Estimated by a model fitted to DFT

Calculations on Ti (0001) covered by Tm (0001) with ML-r²SCAN+rVV10 yield a work of separation (WoS) of 3.22 J/m2.
Calculations on Th (110) covered by TiSi₂ (001) [Cmcm] with ML-r²SCAN+rVV10 yield a work of separation (WoS) of 2.69 J/m2.
With ML-r²SCAN+rVV10, we obtain for I4/m Hf5Te4(100) on Fm-3m HgPo(110) a work of separation (WoS) of 1.16 J/m2.
Calculations on ScPt (110) covered by ScB₂ (10-11) with ML-r²SCAN+rVV10 yield a work of separation (WoS) of 3.33 J/m2.
Calculations on NaLuS₂ (10-14) covered by tetragonal BaTiO₃ (110) with ML-r²SCAN+rVV10 yield a work of separation (WoS) of 0.83 J/m2.
Calculations on Pd₂Si (0001) covered by IrGe₄ (0001) with ML-r²SCAN+rVV10 yield a work of separation (WoS) of 3.01 J/m2.
Calculations on I4/mcm Nb5Ge3(211) on Pm-3m TbZn(100) with ML-r²SCAN+rVV10 yield a work of separation (WoS) of 3.21 J/m2.
With ML-r²SCAN+rVV10, we obtain for MgH₂ (101) covered by NaF (100) a work of separation (WoS) of 0.35 J/m2.
Calculations on I4/mmm Ba2ZnN2(110) on Fd-3m Ge(100) with ML-r²SCAN+rVV10 yield a work of separation (WoS) of 1.25 J/m2.
With ML-r²SCAN+rVV10, we obtain for Bi₂S₃ (100) covered by La₂Zr₂O₇ (110) a work of separation (WoS) of 0.61 J/m2.
Calculations on Im-3m Cs(110) on Fm-3m ScN(100) with ML-r²SCAN+rVV10 (remark: this method failed a lab check: work of separation) yield a work of separation (WoS) of 0.37 J/m2.
With ML-r²SCAN+rVV10, we obtain for CoGa (110) covered by PtCoO₂ (11-20) a work of separation (WoS) of 2.54 J/m2.
Calculations on YMg (100) covered by TmTl (110) with ML-r²SCAN+rVV10 yield a work of separation (WoS) of 1.98 J/m2.
With ML-r²SCAN+rVV10, we obtain for the interface between CuAu (101) and Mn5Si3-structured Ti₅Si₃ (10−10) (remark: this method has passed no lab check, and failed one on pairs that react) an interfacial cleavage energy of 3.44 J/m2.
Calculations on RuSb₂ (010) covered by Ag (111) with ML-r²SCAN+rVV10 (remark: this method failed a lab check: work of separation) yield a work of separation (WoS) of 1.4 J/m2.
Calculations on CdZnTe₂ (100) [zincblende (110)] covered by NbSe₂ (0001) with ML-r²SCAN+rVV10 (remark: this method failed a lab check: work of separation) yield a work of separation (WoS) of 0.27 J/m2.
With ML-r²SCAN+rVV10, we obtain for C2/m Ti8Se3(001) on P4/mmm CuAu(001) a work of separation (WoS) of 2.98 J/m2.
Calculations on I4/mmm NbPd3(101) on P-421m BaSe3(101) with ML-r²SCAN+rVV10 (remark: this method failed a lab check: work of separation) yield a work of separation (WoS) of 3.13 J/m2.
With ML-r²SCAN+rVV10, we obtain for Fe₃O₄ (110) covered by NbO (110) a work of separation (WoS) of 4.17 J/m2.
Calculations on SrHfO₃ (101) covered by CoGa (110) with ML-r²SCAN+rVV10 (remark: this method failed a lab check: work of separation) yield a work of separation (WoS) of 1.39 J/m2.
With ML-r²SCAN+rVV10, we obtain for LaZn (110) covered by NiGe (101) a work of separation (WoS) of 2.64 J/m2.
Calculations on Pm-3m LaPd3(110) on Fm-3m NaBr(110) with ML-r²SCAN+rVV10 (remark: this method failed a lab check: work of separation) yield a work of separation (WoS) of 1.06 J/m2.
Calculations on the interface between Be (0001) and scheelite-structured LiYF₄ (112) with ML-r²SCAN+rVV10 (remark: this method failed a lab check: a work of adhesion's change between two substrates) yield an interfacial cleavage energy of 0.61 J/m2.
With ML-r²SCAN+rVV10, we obtain for P63/mmc NbSe2(0001) on R-3m Ge4As2Te7(0001) (remark: this method failed a lab check: work of separation) a work of separation (WoS) of 0.35 J/m2.
Calculations on the interface between Pb (001) and orthorhombic perovskite-structured LaGaO₃ (010) with ML-r²SCAN+rVV10 (remark: this method failed a lab check: a work of adhesion's change between two substrates) yield an interfacial cleavage energy of 1.18 J/m2.
Calculations on VFeSb (100) covered by NdSe₂ (100) with ML-r²SCAN+rVV10 yield a work of separation (WoS) of 1.88 J/m2.
With ML-r²SCAN+rVV10, we obtain for CuInS₂ (110) covered by Zr₅Te₄ (100) (remark: this method failed a lab check: work of separation) a work of separation (WoS) of 1.05 J/m2.
Calculations on Th (111) covered by GdSb (100) with ML-r²SCAN+rVV10 yield a work of separation (WoS) of 2.29 J/m2.
With ML-r²SCAN+rVV10, we obtain for BaO (100) covered by NiGe (001) (remark: this method failed a lab check: work of separation) a work of separation (WoS) of 0.99 J/m2.
Calculations on Ho (10-11) covered by HoRh (110) with ML-r²SCAN+rVV10 yield a work of separation (WoS) of 2.41 J/m2.
Calculations on Y₂BiO₂ (001) covered by hexagonal NbN (10-11) with ML-r²SCAN+rVV10 yield a work of separation (WoS) of 2.41 J/m2.
With ML-r²SCAN+rVV10, we obtain for CuAu (101) covered by MgPd (110) a work of separation (WoS) of 2.56 J/m2.